Approximate values from a learned model for materials that may not exist.

| Compound | Space group | Case | Method | Remark | Result |
|---|---|---|---|---|---|
| AgHgCdYSe4 | I-4 | - | ML-DFT-r2SCAN | - | electronic permittivity by r2SCAN 7.27 |
| Ag (111)–rock salt-type LiF (001) interface | - | - | ML-r2SCAN+rVV10 with HSE06 band edges | - | electron barrier 6.25 eV |
| C9H7FO(031) slab | P-1, triclinic | - | ML-DFT-r2SCAN | - | surface energy 0.06 J/m² |
| La2Mg5Al15Pt15 | C2/m | (101) surface | ML-DFT-r2SCAN | - | work function 4.12 eV |
| AgOs2(10-10) slab | P6_3/mmc, hexagonal | - | ML-r2SCAN+rVV10 | - | surface energy 2.32 J/m² |
| CaHf(GaO3)2 | R-3 | (10-14) surface, from the bulk band edges | ML-r2SCAN+U | - | ionization potential 7.38 eV |
| Rh2Sn/Si (111) stack | - | - | ML-r2SCAN with HSE06 band edges | this method failed a lab check | electron barrier 0.64 eV |
| Hf10Ta4CoN6(100) slab | Pmm2, orthorhombic | - | ML-DFT-r2SCAN | - | work function 3.97 eV |
| ordered Mg0.25Zn0.75Se | I-42m, tetragonal | - | ML-DFT-r2SCAN | - | mean linear thermal expansion at 300 K 7.3 ppm/K |
| Hf6AgHg(321) slab | Pm-3, cubic | - | ML-DFT-r2SCAN | - | surface energy 2.01 J/m² |
| Rh2IrPd | P4/mmm, tetragonal | - | ML-DFT-r2SCAN | - | plasma frequency 7.30 eV |
| SrAl2O6 | P-31m, trigonal | strontium diffusing interstitially, ion charge: 2, path: the easiest | ML-r2SCAN on a learned potential's paths | - | migration barrier 1.07 eV |
| tetragonal ZrO2 (001)/kesterite Cu2ZnGeTe4 (001) heterojunction | - | - | ML-r2SCAN+rVV10 with HSE06 band edges | - | valence offset (film less substrate) -3.97 eV |
| VSi3 in contact with a-ZrO2 | - | - | ML-DFT-r2SCAN | a learned potential made the glass | unrelaxed work of separation 1.76 J/m² |
| single-layer GeS/NiTe2 interface | - | - | ML-r2SCAN+rVV10 | - | unrelaxed work of separation 0.36 J/m² |
| Ni8O15 | P1, triclinic | - | ML-DFT-HSE06 | - | estimated band gap 1.82 eV |
| TiO2P3(010) slab | Cc, monoclinic | - | ML-DFT-r2SCAN | - | ionization potential 4.99 eV |
| Ga–Ti–Te glass (46 at.% Ga, 28 at.% Ti and 26 at.% Te) | - | - | ML-r2SCAN with HSE06's shift | a learned potential made the glass; this method failed a lab check | estimated Tauc gap 1.69 eV |
| Ni12Zn11Ga12MoSe36 | Cm, monoclinic | - | ML-DFT-HSE06 | - | estimated band gap 0.81 eV |
| Si-Ti-Ta-O-N glass (cation ratio Si:Ti:Ta = 87:8:5, N/(N+O) = 0.24) | - | - | an ML model of a learned potential | - | density 2.81 g/cm³ |
| La2Sn3Ir | P6_3/mmc, hexagonal | - | ML-DFT-r2SCAN | - | plasma frequency 2.31 eV |
| Hf4GeCu | Pmn2_1, orthorhombic | - | ML-DFT-r2SCAN | - | bulk modulus 133 GPa |
| Cu2ReCl6 | P-3, trigonal | - | ML-r2SCAN+rVV10 | without LO-TO splitting | highest zone-center phonon frequency 355 cm⁻¹ |
| film of orthorhombic PtSi (100) on rhombohedral Al2O3 (0001) | - | - | ML-r2SCAN+rVV10 | this method failed a lab check | work of separation 1.56 J/m² |
| amorphous Ge23In18Se59 | - | - | ML-r2SCAN with HSE06's shift | a learned potential made the glass; this method failed a lab check | estimated Tauc gap 1.28 eV |
| InSn4P3 | P4/mmm | - | ML-DFT-r2SCAN | - | bulk modulus 62 GPa |
| LiInGeSe2S2 | P-3, trigonal | - | ML-r2SCAN+rVV10 | - | estimated band gap 2.13 eV |
| InP/ZnSe on InP(001) | - | - | ML-HSE06 + SOC | this method failed a lab check | electron barrier from the first layer into the second 0.30 eV |
| ZrNb2(211) slab | Fd-3m, cubic | - | ML-DFT-r2SCAN | - | surface energy 2.08 J/m² |
| Rb3RhF6 | R-3, rhombohedral | - | ML-DFT-r2SCAN | - | mean electron effective mass 10.1 electron masses |
| MgNb2Zn4PtAu4 | P-43m, cubic | - | ML-DFT-r2SCAN | - | estimated band gap 0.00 eV |
| AgCrO2 | Pna21 | - | ML-DFT-r2SCAN | - | static dielectric constant 11.6 |